Values estimated by a neural network for known or invented materials:

Calculations on MgNb5B2 (I4/mcm) with ML-r2SCAN meta-GGA yield a permittivity at 633 nm (ε1) of 0.1.